Estimated by a model fitted to DFT

{"compound": "monoclinic HfO2", "system": "complex of a Li atom occupying a Hf lattice site and a W atom occupying a Hf lattice site (LiHf–WHf)", "method": "estimated HSE06 hybrid DFT", "remark": "shallow levels aren't counted", "transition level above valence band (-2/-3) [eV]": 4.28}
{"compound": "α-Al2O3", "system": "complex of a Fe atom occupying an Al lattice site and interstitial Al (Fe_Al–Al_i)", "method": "ML-estimated HSE06 hybrid DFT", "remark": "shallow levels aren't counted", "transition level above valence band (+2/+1) [eV]": 5.72}